Estimated by a model fitted to DFT

{"compound": "trigonal NiTe2(0001)/tetragonal NbP(103) interface", "method": "ML-estimated r2SCAN+rVV10", "work per unit area to separate the interface into two free surfaces [J/m2]": 0.9}
{"compound": "Si2N2O(110) with an AgMg(110) overlayer", "method": "ML-estimated r2SCAN+rVV10", "remark": "this method failed its lab check", "reversible work per unit area to separate the interface into two free surfaces [J/m2]": 1.9}
{"compound": "trigonal PtSe2(0001)/tetragonal InGaP2(100) [zincblende (110)] interface", "method": "ML-estimated r2SCAN+rVV10", "remark": "this method failed a lab check: work of separation", "work per unit area to separate the interface into two free surfaces [J/m2]": 0.3}
{"compound": "TiO2(110) [P4_2/mnm]/tetragonal InGaSb2(100) [zincblende (110)] interface", "method": "ML-estimated r2SCAN+rVV10", "work per unit area to separate the interface into two free surfaces [J/m2]": 0.7}
{"compound": "orthorhombic HfSi2(021)/orthorhombic Cr3C2(001) interface", "method": "ML-estimated r2SCAN+rVV10", "work per unit area to separate the interface into two free surfaces [J/m2]": 3.8}
{"compound": "I41md NbAs(001) on P63/m Nb3S4(11-20)", "method": "ML-estimated r2SCAN+rVV10", "work per unit area to separate the interface into two free surfaces [J/m2]": 2.8}
{"compound": "Cmcm AgCuS(001) on P-3m1 SrZn2P2(0001)", "method": "ML-estimated r2SCAN+rVV10", "work per unit area to separate the interface into two free surfaces [J/m2]": 1.2}
{"compound": "Fm-3m KBr(110) on Cc Cu2SnS3(010)", "method": "ML-estimated r2SCAN+rVV10", "work per unit area to separate the interface into two free surfaces [J/m2]": 0.4}
{"compound": "orthorhombic HfSi(210)/trigonal GeO2(10-11) interface", "method": "ML-estimated r2SCAN+rVV10", "remark": "this method failed a lab check: work of separation", "work per unit area to separate the interface into two free surfaces [J/m2]": 1.8}
{"compound": "cubic Ir(111)/β-DyH2(111) interface", "method": "ML-estimated r2SCAN+rVV10", "work per unit area to separate the interface into two free surfaces [J/m2]": 3.7}
{"compound": "P4/mcc TaTe4(100) on Fm-3m K2SnCl6(110)", "method": "ML-estimated r2SCAN+rVV10", "remark": "this method failed a lab check: work of separation", "work per unit area to separate the interface into two free surfaces [J/m2]": 0.2}
{"compound": "Li-terminated LiAlO2(101) with a Ce(111) overlayer", "method": "ML-estimated r2SCAN+rVV10", "remark": "this method failed a lab check: a work of adhesion's change between two substrates", "reversible work per unit area to separate the interface into two free surfaces [J/m2]": 1.1}
{"compound": "CuAu(101) on Li2O(110) (antifluorite structure)", "method": "ML-estimated r2SCAN+rVV10", "remark": "this method failed a lab check: a work of adhesion's change between two substrates", "reversible work per unit area to separate the interface into two free surfaces [J/m2]": 1.2}
{"compound": "cubic SrHg(110)/hexagonal MoSe2(0001) interface", "method": "ML-estimated r2SCAN+rVV10", "remark": "this method failed a lab check: work of separation", "work per unit area to separate the interface into two free surfaces [J/m2]": 0.8}
{"compound": "HfSiO4(101) with a Ti(0001) overlayer", "method": "ML-estimated r2SCAN+rVV10", "remark": "this method failed a lab check: a work of adhesion's change between two substrates", "reversible work per unit area to separate the interface into two free surfaces [J/m2]": 2.4}
{"compound": "tetragonal WSi2(110)/trigonal BaMg2P2(0001) interface", "method": "ML-estimated r2SCAN+rVV10", "remark": "this method failed a lab check: work of separation", "work per unit area to separate the interface into two free surfaces [J/m2]": 1.8}